Rb6Sr2Rh [Fm-3m] was studied in ML-DFT (r2SCAN), where its crystal density equals 2.3 g cm⁻³.

orthorhombic Li2GeIrO6 [Pnn2] was studied in ML-DFT (r2SCAN), where its crystal density equals 6.5 g cm⁻³.